Rough figures, taken from calculations and perturbed at random.

With exchange and correlation described by approximate r2SCAN (Ansatz, relaxing), the segregation energy normalised per defect for a (10-11) grain boundary in Ru with S for its roomy atom is -0.08 eV.
For the Ru (10-12) GB decorated with O on the dilated substitutional site, the approximate r2SCAN segregation energy normalised per defect is -0.52 eV.
Estimated segregation energy normalised per defect for the C-doped Mo Σ13(320) grain boundary (configuration 2, interstitial site 2) (approximate r2SCAN (Ansatz, on a learned potential's structure, mesh ang: 32)): about -2.32 eV.
The segregation energy normalised per defect for a Σ7(123) grain boundary in W with O for its roomy atom, according to approximate r2SCAN, is -3.61 eV.
The segregation energy normalised per defect obtained with approximate LDA (VASP, on a learned potential's structure, mesh ang: 32) for the Rh Σ11(113) GB with S substituted at its most open site is -1.33 eV.
Applied to a Σ9(221) grain boundary in Cu with C in hole 1 and C in hole 3 and C for its roomy atom and C for its tight atom, approximate r2SCAN gives the segregation energy normalised per defect as about -0.69 eV.
When a Σ17(530) grain boundary in W, second form, with B in hole 1 and C in hole 2 is treated with approximate r2SCAN (Ansatz, on a learned potential's structure, mesh ang: 32), the segregation energy normalised per defect is -4.0 eV.
The short answer is that the approximate r2SCAN (VASP, on a learned potential's structure, coarse mesh) segregation energy normalised per defect for the W Σ17(530) GB with interstitial F (site 1), interstitial S (site 3) and a tight-site vacancy is -2.98 eV.
